Surrogate-model predictions for real and hypothetical materials

crystal; space group; system; theory; remark; result
film of Os(0001) on rock salt-type KCl(110); -; -; ML-r2SCAN+rVV10 with HSE06 band edges; -; n-type SBH 2.87 eV
Fe3 N4 Y1(100) surface; Pm-3m; -; an ML model of the study of adsorption in HSE06+D4 (starting from r2SCAN's structures); -; E_ads of CO (HSE06+D4) -1.29 eV
tetragonal GeO2(110)/Ca3WO6(10-1) junction; -; -; ML-r2SCAN+rVV10 with HSE06 band edges; -; barrier height for holes going from GeO2 to Ca3WO6 0.46 eV
Li2 O7 W2; P-1; Cl substituting for O (Cl_O), under the most favorable growth conditions for the defect; ML-r2SCAN with HSE06 band edges; further charges may be stable; energy of defect formation with the Fermi level at the gap centre 0.57 eV
Na2TcI6; P21/c; -; ML-DFT-HSE06; -; estimated E_gap 1.86 eV
Sr5LaAg6; F-43m; -; ML-DFT-r2SCAN; -; estimated E_gap 0.00 eV
monolayer BiOBr on Sb(0001); -; -; ML-r2SCAN+rVV10 with HSE06 band edges; this method failed a lab check; n-type SBH -0.19 eV
amorphous SiO2/HfO2 with an oxide layer of 75% Mg and 25% Te; -; -; ML-DFT-r2SCAN; "a learned potential made the glass; this method failed a lab check; the HfO2 is largely crystalline"; gate threshold voltage shift -0.400 V